{"formula": "Lu2Mo3Si6", "sg": "Cmmm", "case": "(110) surface", "xc": "ML-r2SCAN", "specific surface energy [J/m2]": 1.82}
{"formula": "KBaSbS4", "sg": "P21/m", "case": "(100) surface, from the bulk band edges", "xc": "ML-HSE06", "ionization potential [eV]": 5.68}
{"formula": "AgSrRhH6", "sg": "F-43m", "xc": "ML-r2SCAN", "electron band mass [mₑ]": 0.58}
{"formula": "amorphous Al54Si46 oxide", "xc": "ML-r2SCAN+rVV10", "remark": "a learned potential made the glass", "Young's modulus of elasticity [GPa]": 97}